Surrogate-model predictions

compound	functional	work of separation [J/m2]
Fm-3m LaTe(100) on I4/m Nb5Se4(100)	estimated r2SCAN+rVV10	0.51